Neural-network predictions for known or invented materials (not simulated directly):

Crystal, Symmetry, Case, Functional, Remark, Result
PtAu2Zn3, "C2/c, No. 15", -, ML-DFT (r2SCAN), -, ω_p 6.63 eV
CoGa2O4, "P-1, No. 2", -, ML-r²SCAN+U, -, electron effective mass m* 0.31 mₑ
LaSiN2H, Pca21, Zr on La's site, ML-hybrid DFT (HSE06), further charges may be stable, charge-state transition level (0/-1) referenced to the VBM 3.46 eV
"amorphous FeNH (atomic ratio Fe:N:H = 72:15:13, 2.344 g/cc)", -, -, ML-DFT (r2SCAN), a learned potential made the glass, static dielectric constant ε_0 13.3
amorphous GaGeSbTe (atomic ratio Ga:Ge:Sb:Te = 14:42:13:31), -, -, ML-r²SCAN+rVV10, a learned potential made the glass, Young's modulus (Y) 43.0 GPa
In0.25Al0.5Ga0.25N/AlxGa1−xN (x = 0.5625) heterostructure on a (10−10) Al0.47Ga0.53N substrate, -, -, ML-HSE06+SOC, this method failed a lab check, VBM of In0.25Al0.5Ga0.25N relative to Al0.5625Ga0.4375N 0.40 eV
Li2ZnSiTeS3, "Cm, No. 8", -, ML-hybrid DFT (HSE06), -, ε_inf 4.93
Mg2V2O7, P-1, "Ru on V's site, in the growth that favours it most", ML-r²SCAN with HSE06 band edges, further charges may be stable, formation energy (E_F = E_g/2) 1.66 eV
amorphous GeAsTe (atomic ratio Ge:As:Te = 27:15:58), -, -, ML-DFT (r2SCAN), a learned potential made the glass, static dielectric constant ε_0 23.4
"amorphous Al–Hf–O–N (28.6 at.% Al, 11.1 at.% Hf, 50.6 at.% O and 9.6 at.% N)", -, -, ML-r²SCAN+rVV10, a learned potential made the glass, Young's modulus (Y) 164 GPa
SnO2(110) [P42/mnm]/SrSiO3(10-1) [C2/c], -, -, ML-r²SCAN+rVV10, this method failed a lab check, ideal work of separation 1.19 J m⁻²
K2SnF6, "P42/mnm, No. 136", -, ML-DFT (r2SCAN), -, static relative permittivity 4.96
LaPd5 on top of 4H-SiC(000-1), -, -, ML-r²SCAN with HSE06 band edges, this method failed a lab check, n-type barrier height 1.28 eV
Pm-3m KMgF3(110) on Fm-3m NiO(100), -, -, ML-r²SCAN+rVV10 with HSE06 band edges, -, VBM of KMgF3 relative to NiO -5.07 eV
SrSnSiS4, P21/m, P on Si's site, ML-hybrid DFT (HSE06), further charges may be stable, charge-state transition level (0/-1) referenced to the VBM 1.88 eV
In0.9375Ga0.0625As0.5625P0.4375/In0.125Ga0.875As0.8125P0.1875 heterostructure on a (001) InP substrate, -, -, ML-HSE06+SOC, this method failed a lab check, CBM of In0.125Ga0.875As0.8125P0.1875 relative to In0.9375Ga0.0625As0.5625P0.4375 0.17 eV
amorphous Ge31Sb6Ga9Se34Te20, -, -, ML-r²SCAN+D3, a learned potential made the glass, formation energy per atom (ΔE_f) -0.15 eV per atom
Ga2Si2Se, "I41/amd, No. 141", -, ML-DFT (r2SCAN), -, formation energy per atom -0.23 eV per atom
"amorphous Al–Ca–Sc–O (29.4 at.% Al, 10.1 at.% Ca, 2.5 at.% Sc and 58 at.% O)", -, -, ML-r²SCAN+rVV10, a learned potential made the glass, Young's modulus (Y) 113 GPa
C6H6IKO4S, P21/c, (110) surface, ML-DFT (r2SCAN), -, IP 5.80 eV
amorphous Al71Si24Hf5 oxynitride with 26% N, -, -, ML-r²SCAN+rVV10, a learned potential made the glass, formation energy per atom (E_form) -2.64 eV per atom
TiAl3S4(111) surface, "Pmc21, No. 26", -, ML-r²SCAN+rVV10, -, IP 4.69 eV
Hf3In13Sn6Bi5As, "I-42m, No. 121", -, ML-DFT (r2SCAN), -, shear modulus 19.6 GPa
SrSnO3(001) covered by Ir(001), -, -, ML-r²SCAN+rVV10, this method failed a lab check, ideal work of separation 2.31 J m⁻²
Pm-3m PdCu3(110) on Pnma SrCaSn(100), -, -, ML-r²SCAN+rVV10 with HSE06 band edges, this method failed a lab check, n-type barrier height 0.30 eV
Nb3SF4Cl3, "P3m1, No. 156", -, ML-r²SCAN+rVV10, -, hole effective mass 11.4 mₑ
"amorphous In–Zn–Si–O (33.9 at.% In, 4 at.% Zn, 2.4 at.% Si and 59.7 at.% O)", -, -, ML-r²SCAN+rVV10, a learned potential made the glass, formation energy per atom (E_form) -1.85 eV per atom
Cs3K3In2Sn6Sb8, "P21, No. 4", -, ML-r²SCAN+rVV10, -, formation energy per atom -0.39 eV per atom
TiV3O6, R-3, (10-11) surface, ML-r²SCAN+U+rVV10, -, IP 4.41 eV
TcIrSi3, "P-4c2, No. 116", -, ML-DFT (r2SCAN), -, formation energy per atom -0.60 eV per atom
amorphous Ga56As25Ge19 oxide, -, -, ML-r²SCAN with HSE06's shift, a learned potential made the glass; this method failed a lab check, estimated E_g (Tauc) 3.81 eV
NiMoN2, "R3m, No. 160", -, ML-DFT (r2SCAN), -, B_0 294 GPa